Machine-learning estimates for materials that may not exist (not calculations)

| compound | symmetry | functional | optical birefringence |
|---|---|---|---|
| CsSrAsO3 | No. 40 | ML-HSE06 | 0.05 |
| TlTaMo2O8 | No. 62 | ML-r2SCAN+U and HSE06 | 0.08 |
| K3ScF6 | No. 14 | ML-HSE06 | 0.00 |
| Sr4Zn3F14 | P-62m | ML-r2SCAN and HSE06 | 0.01 |
| Ca4(ZrN2)N2 | No. 62 | ML-HSE06 | 0.04 |
| Ti3MgO7 | P21/m | ML-r2SCANh, of the electrons alone, at long wavelengths | 0.14 |
| HgBe3O4 | No. 36 | ML-r2SCANh, of the electrons alone, at long wavelengths | 0.07 |
| LaMgInS2O2 | No. 6 | ML-HSE06 | 0.14 |
| CaMgSn2O6 | No. 221 | ML-HSE06 | 0.00 |
| NiIn4O12 | No. 1 | ML-HSE06 | 0.22 |
| ordered BeS0.75Se0.25 | No. 115 | ML-r2SCAN | 0.00 |
| Ca2NiMoO6 | No. 12 | ML-r2SCAN+U and HSE06 | 0.03 |
| Sr5Te3S3 | No. 164 | ML-HSE06 | 0.09 |
| KTaSiS5 | No. 2 | ML-r2SCANh, of the electrons alone, at long wavelengths | 0.84 |
| Ca(OH)2 | P-1 | ML-HSE06 | 0.03 |
| NaBiSe2 | No. 166 | ML-r2SCAN and r2SCAN+rVV10 | 0.85 |